Crystal  Space group  Functional  Result
CaY3Ni8  No. 160  ML-r²SCAN  plasma frequency 2.88 eV
Y8Co2PdPt  No. 71  ML-r²SCAN  plasma frequency 1.80 eV
BaSrTlCu4O8  No. 38  ML-r²SCAN  plasma frequency 2.03 eV
Ca2MgZn5  No. 63  ML-r2SCAN, from the Fermi surface  mean plasma frequency 4.34 eV
CaAuGe  P63mc  ML-r²SCAN  plasma frequency 4.22 eV
ScV2Ru3  P4/mmm  ML-r²SCAN  plasma frequency 3.62 eV
Ca2ZnMg  Imm2  ML-r²SCAN  plasma frequency 4.99 eV
CaFe2Pd9  No. 123  ML-r²SCAN  plasma frequency 4.10 eV
Sn4Ge  No. 74  ML-r²SCAN  plasma frequency 2.16 eV
MoIr3  Pm-3m  an ML model of the bands' velocities (r2SCAN, with PBEsol's spin-orbit correction)  plasma energy in r2SCAN 6.35 eV
La4Sn2Bi2Rh5  C2/c  ML-r²SCAN  plasma frequency 2.27 eV
Tb24Sb12P2Se6SO3  No. 99  ML-r²SCAN  plasma frequency 2.77 eV
La2Ag3CuAl4  No. 115  ML-r²SCAN  plasma frequency 4.73 eV
ZnPdIn4  No. 63  ML-r²SCAN  plasma energy in r2SCAN 6.06 eV
Ta4VC5  No. 87  ML-r²SCAN  plasma frequency 5.04 eV
La8ThZnCu2Rh5  No. 194  ML-r²SCAN  plasma frequency 2.45 eV
TaHf2Te4S2  No. 156  ML-r2SCAN+rVV10  plasma frequency 2.02 eV
CoCu3As3Se7  No. 11  ML-r²SCAN  plasma frequency 1.30 eV
MgHfPdZn  No. 216  ML-r²SCAN  plasma frequency 4.58 eV
Pd9Si2Sb  No. 123  ML-r²SCAN  plasma frequency 2.96 eV
La2Zn2CoSb5Pt5  No. 163  ML-r2SCAN+rVV10  plasma frequency 3.09 eV
Al6Ag5Ga  No. 65  ML-r²SCAN  plasma frequency 6.81 eV
Pt3CuAg2  No. 166  ML-r²SCAN  plasma frequency 6.21 eV
Y8Zn6AgIr4Rh4  No. 189  ML-r²SCAN  plasma frequency 3.01 eV
BiMnRhO6  No. 102  ML-r2SCAN+U  plasma frequency 0.83 eV
Ag5AuCd4  P-1  ML-r²SCAN  plasma frequency 7.89 eV
Y3Co7Cu2  No. 156  ML-r²SCAN  plasma frequency 2.53 eV
Al2SbSe  Fm-3m  ML-r2SCAN+rVV10  plasma frequency 5.20 eV
Sr3Hf2Ti4Pt6  P4/mmm  ML-r²SCAN  plasma frequency 2.91 eV
MoAu5P4  No. 11  ML-r2SCAN+rVV10  plasma frequency 2.98 eV
MoNiGe  No. 62  ML-r²SCAN  plasma frequency 2.02 eV
Y4Pd3Ge  No. 66  ML-r²SCAN  plasma frequency 2.92 eV